Estimated by a model fitted to DFT

ML-predicted r²SCAN+rVV10 gives a film of trigonal Ta2C(01-11) on tetragonal MgSiAs2(100) (remark: this method failed a lab check: work of separation) a work of separation of 2.42 J/m².
ML-predicted r²SCAN+rVV10 predicts that a film of tetragonal Sr2Nb5O9(001) on AlB2-type ThNi2(10-11) has a work of separation of 1.68 J/m².